Approximate values from a learned model for materials that may not exist.

With ML-r²SCAN, we obtain for Sc$_{5}$SnGe$_{2}$ in I4/mcm a predicted E$_{g}$ of 0.00 eV.
With ML-r2SCANh, we obtain for Tl$_{2}$BaP$_{4}$O$_{12}$ in I$\bar{4}$ a predicted E$_{g}$ of 5.72 eV.
Calculations on HgH10Np6O2 in P21/c with ML-r2SCAN+rVV10 yield a predicted E$_{g}$ of 0.03 eV.
Calculations on Mg$_{3}$WN$_{4}$ in I$\bar{4}$3m with ML-r²SCAN yield a predicted E$_{g}$ of 2.10 eV.